Estimated by a model fitted to DFT

body-centered tetragonal In(110)/fcc Ac(110) interface; ML-predicted r²SCAN+rVV10; work of interfacial separation 2.04 J/m2
hexagonal Nb2AlC(0001)/orthorhombic NdGaO3(110) interface; ML-predicted r²SCAN+rVV10 (remark: this method failed a lab check: work of separation); work of interfacial separation 2.78 J/m2